ML-r²SCAN+rVV10 gives tetragonal Ga₄In₂S₉ in P4̄n2 a hole mass of 2.46 m_e. an ML model of a dielectric-dependent hybrid with spin–orbit coupling gives Sr0.5Pb0.5Hf0.25Ti0.75O3/LaGa0.25Sc0.75O3 on AgNbO3(001) (remark: this method failed a lab check) an electron barrier from the first layer into the second of 2.88 eV. ML-r²SCAN+rVV10 with HSE06 band edges gives Li₂S(111) on MgPdF₆(011̄2) a valence offset (film less substrate) of 3.01 eV. an ML model of the study of adsorption in HSE06+D4 (starting from r²SCAN's structures) predicts that the (001) face of orthorhombic Al₂Ge₈Hf₃Sm₂ in Cmcm has an adsorption energy of H by HSE06+D4 of -0.28 eV. ML-DFT-r2SCAN predicts that a neutral Pt vacancy in PtTh3Te2 in C2/m (Pt-rich) has a formation energy of 3.36 eV. ML-DFT-r2SCAN predicts that barium chlorapatite (Ba₅(PO₄)₃Cl) (remark: without LO-TO splitting) has a highest zone-center phonon of 1076 cm⁻¹. ML-DFT-r2SCAN gives tetragonal H₅P₂Pd₁₂ in P4mm a predicted band gap of 0.00 eV. ML-r²SCAN and HSE06 gives Ba6Y2Al4O15 in P-3m1 a static dielectric constant of 18.7. ML-r²SCAN with HSE06 band edges predicts that TiSe on Si(111), with segregated In (remark: this method failed a lab check) has an electron barrier of 0.50 eV. ML-r²SCAN with HSE06 band edges predicts that the Ti_Nb defect in orthorhombic NbO₉Te₂Tl in P2₁2₁2₁ (at the allowed chemical potentials that minimize its formation energy) (remark: further charges may be stable) has a formation energy with Fermi level in mid gap of 0.30 eV. ML-DFT-HSE06 gives the V_Sr defect in monoclinic Al₂Ge₂O₈Sr in P2₁/c (remark: further charges may be stable) a transition level above valence band (0/-1) of 1.15 eV. ML-r²SCAN+rVV10 with HSE06 band edges gives TbMg(100)/BaB₂Se₆(001) (remark: this method failed a lab check; 4f levels left out) an electron barrier of 0.90 eV. ML-r²SCAN+U gives SrCrGe2O6 in P-1 an electron effective mass of 0.46 electron masses. ML-r²SCAN+rVV10 gives monoclinic FeH₈N₁₀O₁₂ in P2/c a predicted band gap of 0.49 eV. ML-DFT-r2SCAN gives orthorhombic CdO₄Rh₂ in Pmmn a hole mass of 3.7 m_e. ML-r²SCAN with HSE06 band edges gives the Rh_Ga defect in tetragonal AlGaS₄Sr in P4/nbm (at the allowed chemical potentials that minimize its formation energy) (remark: further charges may be stable) a formation energy with Fermi level in mid gap of 1.39 eV. ML-RPBE gives the (100) face of orthorhombic B₂CrFe in Amm2 an adsorption energy of H by RPBE of -0.52 eV. ML-r²SCAN+rVV10 gives monoclinic Ga₂SSeTe in Cc a bulk modulus of 33.9 GPa. ML-r²SCAN+U predicts that NiMnO2(OH) in P-1 has a hole mass of 3.4 m_e. ML-r²SCAN+rVV10 gives monoclinic Ag₂Na₂Se₄U in C2/m an electron effective mass of 6.7 electron masses. ML-r²SCAN+rVV10 gives monoclinic Cl₆H₅O₂Sb in C2/c a predicted band gap of 2.25 eV. ML-DFT-r2SCAN gives monoclinic Cu₃P₂Y in C2/m a plasma frequency of 1.80 eV. ML-DFT-r2SCAN gives the neutral V_O defect in orthorhombic IO₈Sc₂Y in Cmmm (under oxygen-rich conditions) a formation energy of 1.92 eV. ML-r²SCAN+rVV10 predicts that amorphous Zr42P26Bi17Al15 oxide (remark: a learned potential made the glass) has a Young's modulus of 83 GPa.